Estimates for ideal, clean interfaces

Q: What does ML-estimated r2SCAN+rVV10 give for GaN (110) [F-43m] with a ThGe (100) [Fm-3m] overlayer (remark: this method failed a lab check: work of separation)?
A: The work of separation (WoS) is 1.86 J m-2.

Task: estimate the ML-estimated r2SCAN+rVV10 result for Au (110) [Fm-3m] with a Hf5Te4 (110) [I4/m] overlayer.
Answer: work of separation (WoS) 1.66 J m-2

Task: estimate the ML-estimated r2SCAN+rVV10 result for ZnF2 (110) [P42/mnm] with a ZnO (10-10) [P63mc] overlayer.
Answer: work of separation (WoS) 0.92 J m-2

Q: What does ML-estimated r2SCAN+rVV10 give for V(110) on ZrO2(111) (baddeleyite structure) (remark: this method failed a lab check: a work of adhesion's change between two substrates)?
A: The interfacial cleavage energy is 2.5 J m-2.